Estimates from a network trained on simulations

[ML-r2SCAN meta-GGA] Ca2MgPt4Sb3 in P-4m2: wavelength of the dip in R(λ) = 454 nm
[ML-r2SCAN meta-GGA] La2Mg19Ga7CuSi2 in Pmm2: wavelength of the dip in R(λ) = 544 nm
[ML-r2SCAN meta-GGA] Y2PdPt3Au4 in P-4m2: wavelength of the dip in R(λ) = 566 nm
[ML-r2SCAN meta-GGA] CrAgSi2 in P4/mmm: wavelength of the dip in R(λ) = 479 nm
[ML-r2SCAN meta-GGA] LaZn2 intermetallic in P3: wavelength of the dip in R(λ) = 638 nm
[ML-r2SCAN meta-GGA] Ta8V4Cu9SiRu2 in P63/mmc: wavelength of the dip in R(λ) = 543 nm
[ML-r2SCAN meta-GGA] BaAl5 in P6/mmm: wavelength of the dip in R(λ) = 631 nm
[ML-r2SCAN meta-GGA] V6Mo5Sn intermetallic in Immm: wavelength of the dip in R(λ) = 446 nm